Surrogate-model predictions

Cu₃Al(001)/Ir₂Si(100) junction by ML-estimated r²SCAN+rVV10 → work of separation (WoS) 4 J/m²